ML estimates (not calculations):

Q: What does ML-DFT-r2SCAN give for Y5Fe4Tc2Pd5 [P6/mmm, hexagonal]?
A: The absorption of a small sphere in water (700 to 1350 nm) is 4.42 μm²/μm³.

Q: What does ML-DFT-r2SCAN give for Ir8AuSi2 [Immm, orthorhombic]?
A: The reflectance (450 nm) is 61.4 %.

Q: What does ML-r2SCAN+rVV10 give for a film of tetragonal Nb3Si2(100) on cubic Au(100), lattice match 3?
A: The contact potential is -1.69 eV.

Q: What does ML-DFT-r2SCAN give for CaCo2As2 [I4/mmm, tetragonal]?
A: The vibrational free energy (1000 K) is -359 meV/atom.